CuWO3 (space group R-3) / ML-r²SCAN+U / highest Γ-point LO phonon wavenumber: 802 cm^-1
AgIn5Se8 (space group P-42m) / ML-r²SCAN+rVV10 / highest Γ-point LO phonon wavenumber: 236 cm^-1
BGGS (BaGa2GeS6) (space group P1) / ML-r2SCAN meta-GGA / highest Γ-point LO phonon wavenumber: 436 cm^-1
MnCrGa2O6 (space group P-1) / ML-r²SCAN+U / highest Γ-point LO phonon wavenumber: 761 cm^-1
YZr3F15 (space group R-3c) / ML-r2SCAN meta-GGA / highest Γ-point LO phonon wavenumber: 644 cm^-1
Sr2TeSeS4O4 (space group P-1) / ML-r2SCAN meta-GGA / highest Γ-point LO phonon wavenumber: 856 cm^-1
SrPb3F8 (space group I4/mmm) / ML-r2SCAN meta-GGA / highest Γ-point LO phonon wavenumber: 362 cm^-1
RbHTeOF4 (space group P21) / ML-r2SCAN meta-GGA / highest Γ-point LO phonon wavenumber: 3504 cm^-1